## orthorhombic Pd2SrSb [Pnma]
ML-r2SCAN results
interband ε2 (1 eV): 16.1

## orthorhombic Ti6Co2Sn5Sb5Rh6 [Pmm2]
ML-r2SCAN results
interband ε2 (1 eV): 15.8